# Machine-learning estimates (not simulated directly)

Calculations on the a-SiO2/a-HfO2 heterostructure with a ternary oxide interlayer of 75 cation% Gd and 25 cation% Ca with ML-r²SCAN (remark: a learned potential made the glass; this method failed a lab check; the HfO2 is largely crystalline) yield a threshold voltage shift of -0.592 V. With an ML model of the study of a defect (r2SCAN, against HSE06's band edges), we obtain for Si on P's site in Zn6VO4(PO4)3 in P1 (remark: further charges may be stable) an energy of formation of the defect with the Fermi energy at the gap centre, in the growth limit that favours it of 1.49 eV. With ML-r2SCAN+rVV10, we obtain for CrVO4H2(10-1) surface in #6 an E_surf of 1.29 J m-2. Calculations on Cd2InS2Se in #8 with ML-r2SCAN+rVV10 yield an E_f of -0.69 eV atom⁻¹. With ML-r2SCAN+rVV10 with HSE06 band edges, we obtain for AgScSe2(10-12) covered by Ti(0001), lattice match 3 (remark: this method failed a lab check) an Ec − EF at the interface of 0.23 eV. With ML-r²SCAN, we obtain for the (10-12) surface of ZrCr2N3 in P-3m1 an E_surf of 1.47 J m-2. With ML-r²SCAN, we obtain for Zn3Y2Ge in #69 a ρ(300 K) of 42.5 uOhm cm. With ML-r2SCAN+rVV10, we obtain for P-62m CaAgP(10-10) on P-3m1 SrMg2N2(0001) (remark: this method failed a lab check) an ideal work of separation of 1.28 J m-2. With ML-r2SCAN with HSE06 band edges, we obtain for a fluorine dopant on a selenium site (FSe) in Hf2N2Se in #194 (remark: further charges may be stable) an ε(+1/0) − Ev of 1.44 eV. Calculations on SrO(100) deposited on Ti3Al(0001) with ML-r2SCAN+rVV10 (remark: this method failed a lab check) yield an ideal work of separation of 1.55 J m-2. With ML-r²SCAN, we obtain for a-Al28Pb10.7Nb2.5O58.8 (remark: a learned potential made the glass) an εs of 12.5. Calculations on Y6Sb3TeS2 in I422 with ML-r²SCAN yield a bulk modulus K of 71 GPa.